Formula	Symmetry	System	Method	Remark	Result
LaMg2Ga2	I4/mmm, tetragonal	-	ML-DFT-r2SCAN	-	K_0 60 GPa
Cu3HgS8	R-3, rhombohedral	(10-11) surface plane	ML-r²SCAN+rVV10	-	specific surface energy 0.54 J/m2
La4NiSi5O18	Pm, monoclinic	-	ML-DFT-r2SCAN	-	K_0 68 GPa
amorphous SiO2/HfO2 with an oxide layer of 75% Ga and 25% Zr	-	-	ML-DFT-r2SCAN	a learned potential made the glass; this method failed a lab check; the HfO2 is largely crystalline	ΔV_th 0.078 V